rhenium molybdenum sulfide ReMoS₈ (space group P-1) by ML-r2SCAN+D4 => Young modulus 40.7 GPa
Ca₂SSn (space group Fm-3m) by ML-r2SCAN => first (lowest) plasmon energy 9.6 eV
Ni₄P₆ON₁₂ (space group I-43m), manganese atom occupying a nickel lattice site by ML-r2SCAN with HSE06 band edges (remark: further charges may be stable) => Ec − ε(0/-1) 0.53 eV
SrCa₂Hf₃In₆S₁₈ (space group P3) by ML-r2SCAN => cohesive energy (E_coh) 4.48 eV atom⁻¹
NaCuHfSe3 (space group Pnma) by ML-vdW-DF3-opt2 => mean atomic volume 22.0 Å^3/atom
Nb₂FeNi₂MoRh₆ (space group C2/m) by ML-r2SCAN => volumetric mass density 10.8 g cm⁻³
Sr₆Ge₂Te₇S₈O (space group P2) by ML-r2SCAN+rVV10 => vibrational free energy at 298 K -36 meV per atom
Se₇H₃Cl₂NO₄ (space group P-1) by ML-r2SCAN+rVV10 => speed of sound (transverse waves) 1.53 km/s
CH₂N₅Ba (space group Pnma) by ML-r2SCAN+rVV10 => energy offset of the second conduction band from the first 0.01 eV
Ca₃Ga₂FeAg₃Te₉ (space group P2₁/m) by ML-r2SCAN shifted to the HSE06 gap + spin-orbit coupling => predicted absorption threshold measured from the band-gap energy 0.164 eV
NaLa3N2H12 (space group Cmcm) by ML-r2SCAN + spin-orbit coupling => α (VB spin splitting) 0.0000 eV Å
MnPt (110) contact on SrN₂O₆ (100) by ML-r2SCAN+rVV10 with HSE06 band edges (remark: this method failed a lab check) => EF − Ev at the interface 4.57 eV